Estimated by a model fitted to DFT

| crystal | theory | remark | result |
|---|---|---|---|
| film of cubic YB$_{12}$(110) on rhombohedral BiI$_{3}$(01$\bar{1}$2) | surrogate r²SCAN+rVV10 | this method failed a lab check: work of separation | separation work 1.2 J m⁻² |
| SiO$_{2}$(110) (rutile structure)–RuAl(110) interface | surrogate r²SCAN+rVV10 | this method failed a lab check: a work of adhesion's change between two substrates | ideal work of separation (W$_{sep}$) 0.99 J m⁻² |
| film of B2 TmTl(110) on cubic TbNiSb(100) | surrogate r²SCAN+rVV10 | this method failed a lab check: work of separation | separation work 1.97 J m⁻² |
| film of hexagonal Ru(0001) on trigonal PtS$_{2}$(0001) | surrogate r²SCAN+rVV10 | this method failed a lab check: work of separation | separation work 2.04 J m⁻² |